At the ML-DFT-r2SCAN level, Ga14O20S [P-1] shows a predicted band gap with spin-orbit coupling of 2.3 eV.
According to ML-DFT-r2SCAN, HfRhAl2 [Cmcm] has a predicted band gap with spin-orbit coupling of 0.0 eV.
According to ML-DFT-HSE06, Ba2NiIn10Sn2O22 [P-3m1] has a predicted band gap with spin-orbit coupling of 2.5 eV.
According to ML-r²SCAN+rVV10, NaPu2ZnIn3Bi8 [Pmmm] has a predicted band gap with spin-orbit coupling of 0.0 eV.
According to ML-DFT-r2SCAN, ZnMgPtO6 [P312] has a predicted band gap with spin-orbit coupling of 0.0 eV.
According to ML-DFT-r2SCAN, Y2CuPd3PtAu3 [P21/m] has a predicted band gap with spin-orbit coupling of 0.0 eV.
According to ML-r²SCAN+rVV10, NaIn4BiAs2S11 [R32] has a predicted band gap with spin-orbit coupling of 1.6 eV.
According to ML-DFT-r2SCAN, SrPd2SnV [P4/nmm] has a predicted band gap with spin-orbit coupling of 0.0 eV.
At the ML-r²SCAN+rVV10 level, AuAlF6 [C2/m] shows a predicted band gap with spin-orbit coupling of 2.0 eV.
At the ML-DFT-HSE06 level, Ba3ZnO4 [I-43d] shows a predicted band gap with spin-orbit coupling of 3.5 eV.
At the ML-DFT-r2SCAN level, Mg2NiB12O21 [Pmn2_1] shows a predicted band gap with spin-orbit coupling of 2.7 eV.
At the ML-GW (G0W0@r²SCAN) level, Sr2Zr3O8 [C2/m] shows a predicted band gap with spin-orbit coupling of 6.4 eV.
At the ML-DFT-r2SCAN level, VAu9Bi2 [P4/mmm] shows a predicted band gap with spin-orbit coupling of 0.0 eV.
According to ML-DFT-r2SCAN, CaPt2Ge3 [Cmcm] has a predicted band gap with spin-orbit coupling of 0.0 eV.
At the ML-DFT-HSE06 level, BaIF [P4/nmm] shows a predicted band gap with spin-orbit coupling of 4.7 eV.
According to ML-r²SCAN+U, Ca2CoPaO6 [P2_1/m] has a predicted band gap with spin-orbit coupling of 1.6 eV.
According to ML-DFT-r2SCAN, MgAu3Ge [P-1] has a predicted band gap with spin-orbit coupling of 0.0 eV.
At the ML-r²SCAN+rVV10 level, TlCeP2S7 [P2_1/c] shows a predicted band gap with spin-orbit coupling of 0.9 eV.
At the ML-DFT-r2SCAN level, Al6Cu16Si3Ni8 [C2/m] shows a predicted band gap with spin-orbit coupling of 0.0 eV.
According to ML-DFT-r2SCAN, Nb8Sb3Te [Ibam] has a predicted band gap with spin-orbit coupling of 0.0 eV.
At the ML-DFT-HSE06 level, Rb2ZnO2 [Ibam] shows a predicted band gap with spin-orbit coupling of 3.5 eV.
According to ML-DFT-r2SCAN, Sr6Zn5Sn [Cmmm] has a predicted band gap with spin-orbit coupling of 0.0 eV.
At the ML-DFT-HSE06 level, RbLiAc2ScGaO7 [Cmcm] shows a predicted band gap with spin-orbit coupling of 5.0 eV.
At the ML-DFT-r2SCAN level, Ni6GaAl5 [Cmmm] shows a predicted band gap with spin-orbit coupling of 0.0 eV.
According to ML-DFT-HSE06, FrKGa2Cl8 [R-3] has a predicted band gap with spin-orbit coupling of 6.1 eV.
According to ML-DFT-r2SCAN, ZnRh4Pt4 [I4/mmm] has a predicted band gap with spin-orbit coupling of 0.0 eV.
At the ML-r²SCAN+rVV10 level, TlPb2NpBr8 [P2/m] shows a predicted band gap with spin-orbit coupling of 1.3 eV.
According to ML-r²SCANh, BaMg7Al16Si8As32 [I-42m] has a predicted band gap with spin-orbit coupling of 1.9 eV.
At the ML-DFT-HSE06 level, FrCdAsS2 [Cmme] shows a predicted band gap with spin-orbit coupling of 2.6 eV.
At the ML-r²SCAN+rVV10 level, CdCr2O7 [P3_2] shows a predicted band gap with spin-orbit coupling of 2.6 eV.
At the ML-GW (G0W0@r²SCAN) level, KVF6 [C2/m] shows a predicted band gap with spin-orbit coupling of 6.9 eV.
According to ML-DFT-r2SCAN, Ta3V2W3 [Immm] has a predicted band gap with spin-orbit coupling of 0.0 eV.